Estimated by a model fitted to DFT

| Compound | Space group | Case | Method | Remark | Acceptor ionization energy (0/−) [eV] |
|---|---|---|---|---|---|
| monoclinic HfO2 | P21/c | Re on Hf's site next to Si on Hf's site | surrogate HSE06 hybrid DFT | shallow levels aren't counted | 4.61 |